| Crystal | Symmetry | Functional | Imaginary part of the interband dielectric function at 0.5 eV |
|---|---|---|---|
| Ag₃Mg₄ | R3̄, #148 | ML-DFT (r2SCAN) | 51 |
| Fe₄SnY | F4̄3m, #216 | ML-DFT (r2SCAN) | 67 |
| Ru₆SbZr₅ | Immm, #71 | ML-DFT (r2SCAN) | 38 |
| La3Al3Sb2 | Cmcm | ML-DFT (r2SCAN) | 38 |
| B₄PdY₅ | C2/m, #12 | ML-DFT (r2SCAN) | 52 |
| As₂P₃SeY₆ | C2/m, #12 | ML-DFT (r2SCAN) | 0.6 |
| CaPdAl6 | P4/mmm | ML-DFT (r2SCAN) | 46 |
| NbTa₄ | P4/mmm, #123 | ML-DFT (r2SCAN) | 19 |
| Ag₄P₂Zr₃ | Cccm, #66 | ML-DFT (r2SCAN) | 54 |
| Au₁₁La₄Sn₇Zr₃ | Cmcm, #63 | ML-DFT (r2SCAN) | 51 |
| LaNi₈Si₄ | I4/mmm, #139 | ML-DFT (r2SCAN) | 78 |
| Au₂K₂Na | P4₂/mnm, #136 | ML-DFT (r2SCAN) | 21 |